formula, space group, theory, hole mass [m_e]
PbFCl-type barium hydride bromide, -, ML-r2SCAN+rVV10, 1.28
Ba₂CBi, I4̄2d, ML-r2SCAN+rVV10, 0.92
KLiSnF₆, P4₂nm, ML-r²SCAN, 8.4
C13H12N4O3S, P21/m, ML-r2SCAN+rVV10, 7.4
ordered CsZn₄Sb₁.₅As₀.₅P, P1̄, ML-r²SCAN, 0.42
Mg₃Ag₂BiAs₆P₃, P6₃mc, ML-r2SCAN+rVV10, 0.49
SiB₂CS₂, R3̄m, ML-r2SCAN+rVV10, 0.56
KCaGdWO₆, F4̄3m, ML-r²SCAN, 2.32